Surrogate-model predictions

{"compound": "K₂PtCl₄(001) grown on GeAsSe(001)", "method": "estimated r2SCAN+rVV10", "work of separation (WoS) [J/m2]": 0.16}
{"compound": "Cu₂CdGeTe₄(110) grown on CsGeI₃(112̄0)", "method": "estimated r2SCAN+rVV10", "work of separation (WoS) [J/m2]": 0.3}
{"compound": "NiAl(110) grown on SbI₃(011̄2)", "method": "estimated r2SCAN+rVV10", "remark": "this method failed a lab check: work of separation", "work of separation (WoS) [J/m2]": 1}
{"compound": "P63/mcm Sc5Ge3(0001) on P63/mcm Zr5Al3C(0001)", "method": "estimated r2SCAN+rVV10", "work of separation (WoS) [J/m2]": 3.78}
{"compound": "HoTl(110) grown on La₂Hf₂O₇(110)", "method": "estimated r2SCAN+rVV10", "remark": "this method failed a lab check: work of separation", "work of separation (WoS) [J/m2]": 1.21}
{"compound": "BiI₃(011̄2) grown on KNdS₂(0001)", "method": "estimated r2SCAN+rVV10", "work of separation (WoS) [J/m2]": 0.35}
{"compound": "Sc₅Ge₃(0001) grown on Sb₂TeSe₂(0001)", "method": "estimated r2SCAN+rVV10", "remark": "this method failed a lab check: work of separation", "work of separation (WoS) [J/m2]": 2.01}
{"compound": "NiSi₂(111) grown on Nb₂Se₃(101̄)", "method": "estimated r2SCAN+rVV10", "work of separation (WoS) [J/m2]": 0.72}
{"compound": "Co₂MnSi(111) grown on InSe(0001) (P6₃/mmc)", "method": "estimated r2SCAN+rVV10", "remark": "this method failed a lab check: work of separation", "work of separation (WoS) [J/m2]": 1.58}
{"compound": "Ca(111) on BN(0001) (layered boron nitride structure)", "method": "estimated r2SCAN+rVV10", "remark": "this method failed its lab check", "interfacial cleavage energy [J/m2]": 0.18}
{"compound": "YbPd(110) grown on MgB₇(010)", "method": "estimated r2SCAN+rVV10", "remark": "this method failed a lab check: work of separation", "work of separation (WoS) [J/m2]": 2.87}
{"compound": "ZrPtGe(001) grown on AlB₂(0001)", "method": "estimated r2SCAN+rVV10", "work of separation (WoS) [J/m2]": 3.6}
{"compound": "Ru(101̄1) grown on RbLuSe₂(0001)", "method": "estimated r2SCAN+rVV10", "remark": "this method failed a lab check: work of separation", "work of separation (WoS) [J/m2]": 0.48}
{"compound": "Fdd2 Y3Ge5(001) on Pm-3m NdZn(110)", "method": "estimated r2SCAN+rVV10", "work of separation (WoS) [J/m2]": 2.02}
{"compound": "RuO₂(101) grown on Ag₄SiO₄(110)", "method": "estimated r2SCAN+rVV10", "remark": "this method failed a lab check: work of separation", "work of separation (WoS) [J/m2]": 1.12}
{"compound": "Ta₂B(001) grown on Y₂C₃(100)", "method": "estimated r2SCAN+rVV10", "work of separation (WoS) [J/m2]": 3.36}
{"compound": "Be(0001) grown on BiOI(001)", "method": "estimated r2SCAN+rVV10", "remark": "this method failed a lab check: work of separation", "work of separation (WoS) [J/m2]": 0.17}
{"compound": "ScPd₃(100) grown on Cr₅B₃(001)", "method": "estimated r2SCAN+rVV10", "work of separation (WoS) [J/m2]": 4.66}
{"compound": "Pm-3m MgAg(111) on P4/nmm LaCuOSe(102)", "method": "estimated r2SCAN+rVV10", "remark": "this method failed a lab check: work of separation", "work of separation (WoS) [J/m2]": 1.07}
{"compound": "Pm-3m TiRu(110) on Fddd InOF(101)", "method": "estimated r2SCAN+rVV10", "remark": "this method failed a lab check: work of separation", "work of separation (WoS) [J/m2]": 2.84}
{"compound": "Ni₃Si(110) grown on cubic CdS(110)", "method": "estimated r2SCAN+rVV10", "remark": "this method failed a lab check: work of separation", "work of separation (WoS) [J/m2]": 2.12}
{"compound": "NdSb(100) grown on GaAs(100)", "method": "estimated r2SCAN+rVV10", "remark": "this method failed a lab check: work of separation", "work of separation (WoS) [J/m2]": 0.97}
{"compound": "Ti₃B₄(001) grown on Sn(100)", "method": "estimated r2SCAN+rVV10", "work of separation (WoS) [J/m2]": 2.82}
{"compound": "PdGa(100) grown on ZnO₂H₂(101)", "method": "estimated r2SCAN+rVV10", "remark": "this method failed a lab check: work of separation", "work of separation (WoS) [J/m2]": 0.69}
{"compound": "Ni(111) grown on Os(101̄1)", "method": "estimated r2SCAN+rVV10", "work of separation (WoS) [J/m2]": 5.44}
{"compound": "W₂B(001) grown on CaHI(001)", "method": "estimated r2SCAN+rVV10", "remark": "this method failed a lab check: work of separation", "work of separation (WoS) [J/m2]": 0.55}
{"compound": "R3c Ag3AsS3(11-20) on P42/mnm GeO2(110)", "method": "estimated r2SCAN+rVV10", "work of separation (WoS) [J/m2]": 0.75}
{"compound": "Fd-3m LiGa(110) on Pm-3m HoMg(110)", "method": "estimated r2SCAN+rVV10", "work of separation (WoS) [J/m2]": 1.77}
{"compound": "NbAs(103) grown on Zr₂Se(100)", "method": "estimated r2SCAN+rVV10", "work of separation (WoS) [J/m2]": 2.11}
{"compound": "SrPd₂(100) grown on Al₅C₃N(0001)", "method": "estimated r2SCAN+rVV10", "remark": "this method failed a lab check: work of separation", "work of separation (WoS) [J/m2]": 1.73}
{"compound": "Th(110) grown on K₂Te(110)", "method": "estimated r2SCAN+rVV10", "remark": "this method failed a lab check: work of separation", "work of separation (WoS) [J/m2]": 0.61}
{"compound": "ferroelectric orthorhombic HfO₂(210) grown on Ba₂CaWO₆(101)", "method": "estimated r2SCAN+rVV10", "work of separation (WoS) [J/m2]": 1.55}